Rough figures, taken from calculations and perturbed at random.

The short answer is that the approximate DFT (r2SCAN) migration barrier along [0 1 0] for the As–vacancy pair moving on the Si sublattice in nickel monosilicide (Pnma, orthorhombic) is 1.3 eV.
For the impurity segregation energy from the bulk for the B-on-Ge defect in atomic layer 2 (site 2, next to 2 Ge and 2 Si atoms) of the Si₀.₅Ge₀.₅/amorphous Ti₀.₆₂(Si,Ge)0.38 junction, sample 1, the approximate HSE06 + spin-orbit coupling value is -0.31 eV.
Turning to VS₂/monolayer α-In₂Se₃ (octahedral In down) (remark: this method failed a lab check: a barrier's change between two contacts, against spectra), the approximate r²SCAN+rVV10 with HSE06 band edges n-SBH amounts to 0.6 eV.
System: the tetragonal HfO₂(001)/orthorhombic BaTiO₃(100) heterojunction; functional: approximate r²SCAN+rVV10 with HSE06 band edges; CBO (HfO₂ relative to BaTiO₃): 2.03 eV.
We consider the 4H-SiC(0001̄)/Na interface (remark: this method failed its lab check), for which the approximate r²SCAN with HSE06 band edges p-SBH is 0.3 eV.
